Surrogate-model predictions

film of tetragonal ZnSiAs<sub>2</sub>(110) on cubic CaF<sub>2</sub>(110) by estimated r²SCAN+rVV10 => ideal work of separation (W<sub>sep</sub>) 0.82 J m⁻²
Pcca BiGaO3(001) on F-43m GaP(110) by estimated r²SCAN+rVV10 => ideal work of separation (W<sub>sep</sub>) 1.11 J m⁻²
film of hexagonal SrCuAs(10-10) on cubic InP(110) by estimated r²SCAN+rVV10 => ideal work of separation (W<sub>sep</sub>) 1.03 J m⁻²
film of WC-type MoP(10-11) on NaCl-type ThGe(100) by estimated r²SCAN+rVV10 => ideal work of separation (W<sub>sep</sub>) 3.17 J m⁻²